Values estimated by a neural network for possibly hypothetical materials (not first-principles results).

Task: estimate the ML-r2SCAN+rVV10 result for 2L-Cu3S2O6Br2 (remark: this method failed a lab check).
Answer: work of adhesion 0.246 J m-2

Task: estimate the ML-r2SCAN+rVV10 result for amorphous W92H8 at 2.404 g/cm³ (remark: a learned potential made the glass).
Answer: formation energy per atom (E_form) 0.57 eV/atom

Task: estimate the ML-r2SCAN result for a (110) slab of Cd2Ge2AsP3 [P2221, no. 17].
Answer: γ_surf 0.68 J m-2

Q: What does ML-HSE06 on a learned potential's paths give for Lu migration by the interstitial mechanism in LuSbO4 [I41/amd] (charge: 3, path: the easiest)?
A: The migration energy barrier is 1.59 eV.

Task: estimate the ML model of a learned potential result for amorphous Si0.89Y0.11Ox.
Answer: density (d) 2.46 g/cm^3

Q: What does an ML model of a dielectric-dependent hybrid + SOC give for a LaGaxY1−xO3 (x = 0.25)/silver tantalate heterostructure on a (001) Sr0.5Pb0.5Hf0.75Sn0.25O3 substrate (remark: this method failed a lab check)?
A: The conduction band offset Ec(AgTaO3) − Ec(LaGa0.25Y0.75O3) is -2.56 eV.

Q: What does ML-HSE06 give for a F-on-O substitution (F_{O}) in AgScO2 [R-3m, no. 166] (remark: further charges may be stable)?
A: The charge-state transition level (−1/0) referenced to the VBM is 3.12 eV.

Task: estimate the ML-r2SCAN+rVV10 result for 2L-SO2 (remark: this method failed a lab check).
Answer: work of adhesion 0.193 J m-2